Surrogate-model predictions

* Hf0.5Zr0.5O2 in hafnia's polar orthorhombic form, with Hf and Zr in alternate (001) planes, W at a site normally held by Zr paired with Ta occupying one Hf site at nearest-neighbour distance: estimated HSE06 binding energy (positive if they attract) (Fermi level at the host's own trapped hole's level) 0.03 eV
* ZrO2, Pt_i in charge state +4, tetragonal: ML-predicted r2SCAN activation energy for migration 2.93 eV